Estimates for ideal, clean interfaces

- I41/a CaWO4(001) on Fm-3m LiBr(100): ML-estimated r2SCAN+rVV10 work of separation 0.77 J/m²
- MgAu(110) [Pm-3m]/CaTiO<sub>3</sub>(100) [Pnma] stack: ML-estimated r2SCAN+rVV10 (remark: this method failed a lab check: work of separation) work of separation 1.21 J/m²
- LaCuO<sub>3</sub>(10-14) [R-3c]/YSi<sub>2</sub>(10-11) [P6/mmm] stack: ML-estimated r2SCAN+rVV10 work of separation 3.34 J/m²
- Cu(100) [Fm-3m]/LaNi<sub>2</sub>(110) [Fd-3m] stack: ML-estimated r2SCAN+rVV10 work of separation 3.25 J/m²
- WSi<sub>2</sub>(101) [I4/mmm]/Zr<sub>2</sub>Si(101) [I4/mcm] stack: ML-estimated r2SCAN+rVV10 work of separation 3.76 J/m²
- I41/amd Sn(101) on P4/mmm NbRu(101): ML-estimated r2SCAN+rVV10 work of separation 2.86 J/m²
- I4/mmm OsAl2(001) on R-3m Bi2GeTe4(0001): ML-estimated r2SCAN+rVV10 work of separation 0.89 J/m²
- Li(100) [Im-3m]/LaCd(110) [Pm-3m] stack: ML-estimated r2SCAN+rVV10 work of separation 1.22 J/m²
- PdCoO<sub>2</sub>(0001) [R-3m]/YAg(110) [Pm-3m] stack: ML-estimated r2SCAN+rVV10 work of separation 5.1 J/m²
- P6/mmm HfB2(11-20) on Pnma HfSi(001): ML-estimated r2SCAN+rVV10 work of separation 3.19 J/m²
- Im-3m Li(100) on P42/mnm CoGa3(001): ML-estimated r2SCAN+rVV10 work of separation 2.19 J/m²
- TiN(001)/MoB<sub>2</sub>(01−12) (rhombohedral MoB<sub>2</sub> type): ML-estimated r2SCAN+rVV10 (remark: this method has passed no lab check, and failed one on pairs that react) work of separation 2.09 J/m²
- PdAs<sub>2</sub>(110) [Pa-3]/SrHfO<sub>3</sub>(001) [Pnma] stack: ML-estimated r2SCAN+rVV10 (remark: this method failed a lab check: work of separation) work of separation 1.16 J/m²
- Nb<sub>3</sub>Ge(100) [Pm-3n]/KF(100) [Fm-3m] stack: ML-estimated r2SCAN+rVV10 (remark: this method failed a lab check: work of separation) work of separation 0.79 J/m²
- C2/m CuAl(11-2) on P63/mmc Tm(0001): ML-estimated r2SCAN+rVV10 work of separation 3.1 J/m²
- WSi<sub>2</sub>(110) [I4/mmm]/Tm(0001) [P6<sub>3</sub>/mmc] stack: ML-estimated r2SCAN+rVV10 work of separation 3.75 J/m²